Estimated by a model fitted to DFT

[ML-predicted HSE06] α-Al2O3 (space group R-3c), C_Al-Co_i complex: binding energy for all-neutral constituents = 4.83 eV
[ML-estimated HSE06] tetragonal SrTiO3, single Fe atom replacing Sr next to one F atom in an interstitial position (remark: shallow levels aren't counted): transition level below conduction band (+3/+1) = 3 eV
[ML-HSE06] zinc-blende AlAs (space group F-43m), Hf substituting for Al next to a single N atom replacing As (remark: shallow levels aren't counted): energy of the 0/-1 transition below the conduction band bottom = 0.13 eV
[surrogate HSE06] wurtzite ZnO (space group P63mc), Li_Zn-Co_i pair: equilibrium binding energy at the valence band's top = 2.23 eV
[ML-HSE06] 4H-SiC, vacant Si site with Na occupying one Si site as its nearest neighbour: energy lowering upon pairing, Na_Si(-3) + v_Si(-1) → Na_Si–v_Si(-4) = -0.81 eV
[ML-HSE06] bixbyite Y2O3, B on Y's site next to Hf on Y's site (remark: shallow levels aren't counted): ε(+1/-1) − E_V = 4.9 eV
[ML-HSE06] α-quartz SiO2, Cu_Si substitution paired with an extra, interstitial Cu atom: reaction energy gain for Cu_Si(-3) + Cu_i(+1) → Cu_Si–Cu_i(-2) = 3.63 eV
[ML-HSE06] zinc-blende ZnSe (space group F-43m), Ba_Zn-Ti_Zn pair (remark: shallow levels aren't counted): (+2/+1) level measured from the valence band maximum = 1.06 eV
[ML-r2SCAN] TiO2 (space group I41/amd), interstitial Ni atom with charge +4, anatase: rate-limiting migration barrier = 1.15 eV
[estimated r2SCAN] BeO (space group P63mc), Fe interstitial with charge +2, wurtzite: rate-limiting migration barrier = 1.27 eV
[estimated HSE06] hexagonal GaN, complex of a Be atom occupying a Ga lattice site and a vanadium interstitial defect: E_bind for Be_{Ga}[-] + vanadium_{i}[3+] → (Be_{Ga}–vanadium_{i})[2+] (positive means attraction) = 2.74 eV
[ML-estimated r2SCAN] Ge (space group Fd-3m), +1 state of mobile interstitial K, diamond-cubic: rate-limiting migration barrier = 1.26 eV